Estimates, from a fitted model

# ML-estimated melting point [K]; ML-estimated Debye temperature [K]
Er2PS4ScTe3 | 1343 217
FeI3 | 619 120
Cd2Se7V2 | 1027 184
I2O7 | 465 275
Fe0.8Al1.2O3 | 1864 734
H2HfO | 1677 436
Br3OV (space group Pnma) | 392 139
PdSiZr | 2115 440